Calculated results with some random noise added

[approximate HSE06] 4H-SiC in P63mc, nitrogen replacing a carbon atom next to a nitrogen atom at an interstitial site (remark: N_i can rearrange into a lower defect): pair binding energy at total charge 0 = 1.4 eV
[approximate HSE06] wurtzite GaN, Mn_Ga-F_i pair (remark: Mn_Ga–F_i can rearrange into a lower defect; F_i can rearrange into a lower defect): neutral binding energy = 1.7 eV
[approximate HSE06] α-Al2O3, Ti occupying one Al site in the first coordination shell of the C_O substitutional defect (remark: C_O–Ti_Al(-3) has rearranged away from the named sites): (-2/-3) level measured from the valence band maximum = 8.04 eV
[approximate r2SCAN] InGaZnO4 in P2/m, interstitial Ag diffusion, ordered crystalline, charge +1: diffusion barrier (along [0 1 0]) = 0.26 eV
[approximate r2SCAN] ZnO in P63mc, substitutional Sn on the Zn sublattice diffusing with a Zn vacancy in charge state 0, wurtzite: activation energy for migration (within the (0 0 1) plane) = 1.34 eV
[approximate HSE06] A-type La2O3, Hf_La-Si_La complex (remark: the host may rearrange around Hf_La–Si_La(0); Hf_La–Si_La(-2) has rearranged away from the named sites; the host may rearrange around Hf_La–Si_La(-2)): 0/-2 level, VBM-referenced = 5.01 eV
[approximate HSE06] HfO2 in Pca21, single La atom replacing Hf directly beside a single C atom replacing O: binding energy for C_O(-1) + La_Hf(-1) → C_O–La_Hf(-2) = -0.08 eV
[approximate HSE06] wurtzite AlN in P63mc, Hf at a site normally held by Al immediately neighbouring the Al monovacancy (remark: v_Al can rearrange into a lower defect): pair binding energy for a Fermi level at the conduction band's bottom = 1.33 eV
[approximate HSE06] bixbyite In2O3 in Ia-3, nearest-neighbour pair of the W_In substitutional defect and Ge at a site normally held by In: stabilization energy of the pair in Ge_In(+1) + W_In(+3) + 2 e⁻ → Ge_In–W_In(+2) = -0.12 eV
[approximate r2SCAN] HfSiO4, Ga in interstitial configuration with charge +1, zircon-type: activation energy for migration (along [0 0 1]) = 0.16 eV
[approximate HSE06] HfZrO4 in Pc, Ta_Hf-V_O pair, an ordered alloy (remark: some electrons of Ta_Hf–v_O(-5) may be the host's own; Ta_Hf–v_O(-5) may not be converged): ε(-3/-5) − E_V = 5.27 eV
[approximate r2SCAN] C in Fd-3m, migration of interstitial Br, diamond-cubic, charge -1 (remark: r2SCAN's barrier changed by +0.36 eV from the smaller supercell to the larger, so it may not be converged in the cell's size): kinetic barrier to long-range diffusion (in all three dimensions) = 5.59 eV
[approximate HSE06] B1 MgO, interstitial H next to interstitial H: binding energy (positive if they attract) (between neutral defects) = 3.89 eV
[approximate HSE06] silicon, Ge_Si-F_i pair: binding energy when E_F lies at the conduction band's bottom = 0.28 eV
[approximate HSE06] bixbyite Y2O3, vacancy on the Y site (remark: the host may rearrange around v_Y(+2); the host may rearrange around v_Y(+1); a lower state of v_Y(+2) may be missing): transition level above valence band (+2/+1) = 0.85 eV
[approximate HSE06] monoclinic Ga2O3, Sn at a Ga site next to a missing O atom (remark: Sn_Ga–v_O(+3) has rearranged away from the named sites): fixed-charge binding energy for Sn_Ga(+1) + v_O(+2) → Sn_Ga–v_O(+3) = -0.43 eV